| compound | space group | system | theory | remark | result |
|---|---|---|---|---|---|
| SrCa5Si8Pd8 | P4/nmm | - | ML-DFT-r2SCAN | - | formation energy -0.80 eV/atom |
| CsRbU3RuO12 | Pnc2 | - | ML-DFT-HSE06 | - | estimated band gap 2.17 eV |
| Cr4Hf | I4/m | (210) surface | ML-BEEF-vdW, on RPBE's structures | - | adsorption energy of CO by BEEF-vdW -2.35 eV |
| Dy5Ge3C | P63/mcm | (10-10) surface | ML-DFT-r2SCAN | - | surface energy 1.25 J/m2 |
| O5PTa | P2_1/c | neutral V_P center, P-rich | ML-DFT-r2SCAN | - | formation energy 12.92 eV |
| B6Dy5O18Tc | C2/m | - | ML-DFT-r2SCAN | - | hole mass 16.5 m_e |
| amorphous SiO2/HfO2 with an oxide layer of 50% Nd and 50% W | - | - | ML-DFT-r2SCAN | a learned potential made the glass; this method failed a lab check; the HfO2 is largely crystalline | threshold shift -0.352 V |
| O4Y2 | P3_121 | (10-10) facet | ML-DFT-r2SCAN | - | ionization energy 5.22 eV |
| monolayer ZrSe2/Cd (0001) interface | - | - | ML-r²SCAN+rVV10 with HSE06 band edges | this method failed a lab check | electron barrier 0.21 eV |
| NbNi3 on a GaP (001) substrate | - | - | ML-r²SCAN with HSE06 band edges | this method failed a lab check | electron barrier 1.21 eV |
| MgTe | P63mc | V on Mg's site, in the growth that favours it most | ML-r²SCAN with HSE06 band edges | further charges may be stable | formation energy with Fermi level in mid gap 1.23 eV |
| MnO8P3 | P4/ncc | - | ML-r²SCAN+U | - | mean electron effective mass 4.3 m_e |